# Neural-network predictions for known or invented materials (not first-principles results)

We ran ML-r²SCAN+rVV10 with HSE06 band edges on the Cu (100)/YVO₄ (100) interface (remark: this method failed a lab check) and found that its electron barrier is 0.35 eV. When Fm-3m Al(100) on F-43m YNiBi(110) is calculated with ML-r²SCAN+rVV10 with HSE06 band edges (remark: this method failed a lab check), the electron barrier is 0.08 eV. We ran ML-r²SCAN+rVV10 with HSE06 band edges on P63/mmc Tc(0001) on P4/nmm BaHI(001) (remark: this method failed a lab check) and found that its electron barrier is 1.08 eV. We ran ML-r²SCAN+rVV10 with HSE06 band edges on R-3m Y2C(10-14) on Fm-3m CaO(100) (remark: this method failed a lab check) and found that its electron barrier is 1.09 eV. We ran ML-r²SCAN+rVV10 with HSE06 band edges on P6/mmm YSi2(10-10) on I-42m Cu2HgGeS4(001) (remark: this method failed a lab check) and found that its electron barrier is 0.23 eV. When the CuMnAs (100)/SiO₂ (001) [I4̄2d] interface is calculated with ML-r²SCAN+rVV10 with HSE06 band edges (remark: this method failed a lab check), the electron barrier is 3.28 eV. We ran ML-r²SCAN+rVV10 with HSE06 band edges on the Nb₃B₂ (100)/Ag₂O (100) interface (remark: this method failed a lab check) and found that its electron barrier is 0.00 eV. When Fm-3m Pb(110) on I-4 ZnGa2Te4(100) is calculated with ML-r²SCAN+rVV10 with HSE06 band edges (remark: this method failed a lab check), the electron barrier is 0.92 eV. When the Zr₅Ge₃ (101̄0)/SrMoO₄ (001) interface is calculated with ML-r²SCAN+rVV10 with HSE06 band edges (remark: this method failed a lab check), the electron barrier is 0.54 eV. We ran ML-r²SCAN+rVV10 with HSE06 band edges on the ZrTe₂ (0001)/GeAsSe (001) interface (remark: this method failed a lab check) and found that its electron barrier is 1.24 eV. We ran ML-r²SCAN+rVV10 with HSE06 band edges on Pm-3m Ni3Si(100) on P42/mnm MgF2(110) (remark: this method failed a lab check) and found that its electron barrier is 2.88 eV. We ran ML-r²SCAN+rVV10 with HSE06 band edges on the Ta₂Ni (101)/BP (110) interface (remark: this method failed a lab check) and found that its electron barrier is 1.16 eV. When the Sb (0001)/Mg₂Sn (111) interface is calculated with ML-r²SCAN+rVV10 with HSE06 band edges (remark: this method failed a lab check), the electron barrier is 0.22 eV. When Fm-3m Ag(111) on P-3m1 Ba5Ta4O15(0001) is calculated with ML-r²SCAN+rVV10 with HSE06 band edges (remark: this method failed a lab check), the electron barrier is 1.15 eV. When the Zr (0001)/FeP₂ (010) interface, coincidence cell 2 is calculated with ML-r²SCAN+rVV10 with HSE06 band edges (remark: this method failed a lab check), the electron barrier is 0.34 eV. We ran ML-r²SCAN+rVV10 with HSE06 band edges on the Pd₄Se (100)/Rb₂Se (110) interface (remark: this method failed a lab check) and found that its electron barrier is 0.88 eV. When Pm-3m CoAl(110) on F-43m BN(100) is calculated with ML-r²SCAN+rVV10 with HSE06 band edges (remark: this method failed a lab check), the electron barrier is 3.45 eV. We ran ML-r²SCAN+rVV10 with HSE06 band edges on the ZrN (100)/orthorhombic SrZrO₃ (010) interface (remark: this method failed a lab check) and found that its electron barrier is 0.59 eV. When the Ta₂B (101)/Mg₃BN₃ (101̄2) interface is calculated with ML-r²SCAN+rVV10 with HSE06 band edges (remark: this method failed a lab check), the electron barrier is 0.39 eV. When the WSi₂ (001)/Th₃Sb₄ (110) interface is calculated with ML-r²SCAN+rVV10 with HSE06 band edges (remark: this method failed a lab check), the electron barrier is -0.14 eV. When R-3m Bi4Se3(0001) on P-3m1 BaMg2Sb2(10-11) is calculated with ML-r²SCAN+rVV10 with HSE06 band edges (remark: this method failed a lab check), the electron barrier is 1.11 eV. When the YGa₂ (101̄1)/BAs (110) interface is calculated with ML-r²SCAN+rVV10 with HSE06 band edges (remark: this method failed a lab check), the electron barrier is 1.38 eV. We ran ML-r²SCAN+rVV10 with HSE06 band edges on the Au (111)/CaGa₄O₇ (100) interface (remark: this method failed a lab check) and found that its electron barrier is 2.25 eV. When the Ni (110)/Ca₂ZnN₂ (001) interface is calculated with ML-r²SCAN+rVV10 with HSE06 band edges (remark: this method failed a lab check), the electron barrier is 0.68 eV.